Machine-learning estimates, not calculations

a film of Fd-3m ZrMo2(110) on P21/m Bi2In4S9(001) was studied in ML-estimated r²SCAN+rVV10 (remark: this method failed a lab check: work of separation), where its W_sep equals 3.4 J/m².

I-42d CuAlS2(110) on Fm-3m BaF2(110) was studied in ML-estimated r²SCAN+rVV10, where its W_sep equals 0.7 J/m².

Within ML-estimated r²SCAN+rVV10, a film of R-3m PtTe(0001) on Fm-3m Na2O(111) (remark: this method failed a lab check: work of separation) is found to have a W_sep of 0.6 J/m².

Within ML-estimated r²SCAN+rVV10, a film of P-3m1 PtTe2(0001) on P6/mmm TaB2(0001) is found to have a W_sep of 2 J/m².

Within ML-estimated r²SCAN+rVV10, a film of Pm-3m RuAl(100) on P63/mmc Ho(10-10) is found to have a W_sep of 4.8 J/m².

a film of Pm-3m KMgH3(100) on P-43m Cu3TaS4(100) was studied in ML-estimated r²SCAN+rVV10, where its W_sep equals 0.8 J/m².

a film of Fm-3m ScS(100) on R-3m BaGeF6(10-10) was studied in ML-estimated r²SCAN+rVV10 (remark: this method failed a lab check: work of separation), where its W_sep equals 0.6 J/m².

Within ML-estimated r²SCAN+rVV10, Cr(110) on YPO4(100) (zircon structure) (remark: this method failed a lab check: a work of adhesion's change between two substrates) is found to have a W_sep of 1.2 J/m².

Within ML-estimated r²SCAN+rVV10, a film of Pnma IrSi(101) on Pmmn Cu3Al(001) is found to have a W_sep of 3.2 J/m².

Within ML-estimated r²SCAN+rVV10, a film of P63/mmc MnAs(10-10) on Fm-3m SrS(100) (remark: this method failed a lab check: work of separation) is found to have a W_sep of 0.4 J/m².

Within ML-estimated r²SCAN+rVV10, a film of Pnma PdSi(011) on Fmmm Cs2P3(111) (remark: this method failed a lab check: work of separation) is found to have a W_sep of 0.7 J/m².

Within ML-estimated r²SCAN+rVV10, Pd(001)/wolframite-type MgWO4(010) (remark: this method failed a lab check: a work of adhesion's change between two substrates) is found to have a W_sep of 0.8 J/m².